The following values are all machine-learning estimates of the named functional's results, rather than calculations or measurements. Some random noise has been added.

Modelling a pair of adjacent defects in silicon comprising Sc at an interstitial site and a single Ag interstitial with ML-HSE06, one finds that the neutral-pair binding energy (positive when the pair is more stable than its separate neutral parts) is about 0.9 eV.
Within ML-HSE06, the pair binding energy for the first-neighbour pair formed by the P_Ge substitutional defect and the Ru interstitial in SiGe, ordered as zinc blende (the real alloy is random) (remark: all defects neutral) comes to 0.6 eV.
Using ML-HSE06, we find that the pairing energy (isolated neutral defects minus neutral pair, positive if bound) for SiGe containing a single Mn interstitial and a single Cd atom replacing Ge as nearest neighbours is 1.57 eV.
For the total binding energy (neutral cluster relative to all its separate neutral parts, positive if bound) for a cluster of one B and two Zn substituted next to a vacancy in silicon, the ML-HSE06 value is 4.3 eV.
The predicted pair binding strength (energy by which the neutral pair lies below its separate neutral constituents) for the first-neighbour pair formed by interstitial Sc and an extra Ni atom between lattice sites in Si (Fd-3m), using ML-HSE06, is about 1.1 eV.
We report the ML-HSE06 interstitial binding energy (relative to the existing neutral cluster and a distant neutral interstitial, positive if bound) for an extra Ta atom between lattice sites trapped by a single Zn3V defect in germanium as 2.3 eV.
In ML-HSE06, the binding energy (neutral pair relative to its separate neutral parts, positive if bound) associated with the nearest-neighbour configuration of an extra Ta atom between lattice sites and the S interstitial in SiGe is 0.76 eV.
If you need the binding energy (energy released when two neutral defects form a neutral pair) for the nearest-neighbour configuration of substitutional H and substitutional Ca in Ge, ML-HSE06 gives 2.7 eV.
Q: What is the ML-HSE06 pair binding energy (energy of the isolated neutral defects minus that of the neutral pair) for the nearest-neighbour configuration of an interstitial H atom and La on the Ge sublattice in Ge? A: about 2.1 eV.
The ML-HSE06 functional places the pairing energy (isolated neutral defects minus neutral pair, positive if bound) for a pair of adjacent defects in Si comprising a substitutional Re atom and Sb substituting for Si at 0.65 eV.
Turning to substitutional Al on the Ge site adjacent to C on the Ge sublattice in Ge (Fd-3m), the ML-HSE06 defect-pair binding energy (all species neutral, positive for attraction) amounts to 0.4 eV.
Within ML-HSE06, the complex binding energy (sum of the two neutral formation energies minus that of the neutral pair) for the nearest-neighbour pair of F on a host lattice site and substitutional Ta on the Si site in Si comes to about 2.7 eV.
ML-HSE06 puts the incremental binding energy (separate cluster and interstitial minus the combined complex, all neutral) for germanium containing a single Cl interstitial attached to the vacancy-dopant cluster Se3V at 3.0 eV.
[ML-HSE06] The pair dissociation energy (energy needed to split the neutral pair into isolated neutral defects) for interstitial Cu and Au on the Si sublattice on neighbouring sites in silicon is about 1.57 eV.
ML-HSE06 puts the total complex binding energy (summed formation energies of the neutral constituents minus that of the neutral cluster) for a vacancy with three S and one Bi on neighbouring lattice sites in silicon at about 10.2 eV.
